Surrogate-model predictions

* corundum (Al2O3), boron–silicon defect pair (B_Al–Si_O): ML-estimated HSE06 hybrid DFT E_bind for B_Al^× + Si_O^•••• ⇌ (B_Al–Si_O)^•••• (positive means attraction) 3.36 eV
* aluminum nitride (AlN), boron–niobium defect pair (B_Al–Nb_Al): ML-estimated HSE06 hybrid DFT (remark: shallow levels aren't counted) (+/0) donor level above the valence band 3.77 eV